non-crystalline Ta42Zr23Y21B14 (at.%) / ML-r2SCAN meta-GGA (remark: a learned potential made the glass) / density 9.4 g/cm³
amorphous Al8Pb7Te85 / ML-r2SCAN+rVV10 (remark: a learned potential made the glass) / density 5.7 g/cm³
amorphous Nb80Pd20 oxide / ML-r2SCAN+rVV10 (remark: a learned potential made the glass) / density 4.5 g/cm³
Si0.8P0.12Zr0.08O1.16N0.6 glass / ML-r2SCAN+rVV10 (remark: a learned potential made the glass) / density 2.8 g/cm³
amorphous Hf74Al15Ti11 oxide / ML-r2SCAN+rVV10 (remark: a learned potential made the glass) / density 8.2 g/cm³
Ga2O3–ZnO glass (38.9 mol% Ga2O3, 61.1 mol% ZnO) / ML-r2SCAN+rVV10 (remark: a learned potential made the glass) / density 5.3 g/cm³
Si0.49B0.37Ca0.14O1.16N0.35 glass / ML-r2SCAN+rVV10 (remark: a learned potential made the glass) / density 2.4 g/cm³
ZnO–WO3–MgO–SnO2 glass (53 mol% ZnO, 19 mol% WO3, 16 mol% MgO, 12 mol% SnO2) / ML-r2SCAN+rVV10 (remark: a learned potential made the glass) / density 5.9 g/cm³
Al2O3–Sc2O3 glass (76 mol% Al2O3, 24 mol% Sc2O3) / ML-r2SCAN+rVV10 (remark: a learned potential made the glass) / density 3.3 g/cm³
HfO2–BaO glass (78 mol% HfO2, 22 mol% BaO) / ML-r2SCAN+rVV10 (remark: a learned potential made the glass) / density 8.3 g/cm³
amorphous Si-Al-O-N (cation ratio Si:Al = 52:48, N/(N+O) = 0.32) / ML-r2SCAN+rVV10 (remark: a learned potential made the glass) / density 2.9 g/cm³
non-crystalline Fe47Ta27B26 (at.%) / ML-r2SCAN meta-GGA (remark: a learned potential made the glass) / density 11.1 g/cm³